Machine-learning estimates, not calculations

ML-estimated r²SCAN+rVV10 run on tetragonal yttrium phosphate (100)/tetragonal SrAu₂O₄ (112) interface finished: W_sep = 0.59 J/m²
ML-estimated r²SCAN+rVV10 run on orthorhombic strontium zirconate (001)/perovskite yttrium scandate (001) interface finished: W_sep = 3.34 J/m²
ML-estimated r²SCAN+rVV10 run on Fm-3m ThSe(100) on P63mc CuI(10-10) (remark: this method failed a lab check: work of separation) finished: W_sep = 0.48 J/m²
ML-estimated r²SCAN+rVV10 run on fcc palladium (100)/α-ZnAl₂S₄ (100) interface (remark: this method failed a lab check: work of separation) finished: W_sep = 2.09 J/m²